Approximate values: calculated results with some random noise added.

Note on Zn-site Li next to O-site N in InGaZnO4 (P2/m, ordered arrangement of the alloy atoms): (2-/-) double acceptor level below the conduction band with approximate DFT-HSE06 is -0.06 eV.
Density functional theory with approximate DFT-r2SCAN puts the band line-up shift (Si0.5Ge0.5 minus Ge) for the Si0.5Ge0.5/Ge(001) heterojunction with an interfacial Ge or Si atom replaced by Pb (0.78×10¹⁴ cm⁻²) (remark: the alloy is an ordered stand-in) at about 0.0 eV.
As for vacancy-mediated vanadium diffusion on the Ir sublattice in Ir, the Q (diffusion) with approximate DFT-r2SCAN comes out at 3.88 eV.
Here the barrier to migration along the (0 1 0) plane for H hopping between interstitial positions in ordered ferroelectric HfZrO4 (Pc, 1+ charge state) is given by approximate DFT-r2SCAN as 1.03 eV.
For the association energy (energy cost of separating the pair) for neutral pair from neutral constituents of S-site N next to S-site N in 2H-WS2, approximate DFT-HSE06 yields about 1.07 eV.
If approximate HSE06 + SOC is used for InAlSb (75% In)/InAlSb (62.5% In) grown on InSb(110), the resulting CBO (In0.625Al0.375Sb relative to In0.75Al0.25Sb) is about 0.0 eV.
In the approximate DFT-r2SCAN description of Pd migration by the vacancy mechanism in Au (Fm-3m, fcc, on Au's site, paired with a vacancy of Au), the binding energy of the solute-vacancy pair (positive when bound) is about -0.03 eV.
Within the approximate r2SCAN+rVV10 with HSE06 band edges approximation, the p-type barrier height for Fm-3m Ag(110) on P-4m2 AlGaAs2(100) [zincblende (110)] (remark: this method failed a lab check: a barrier's change between two metals on one substrate) takes the value about 0.90 eV.
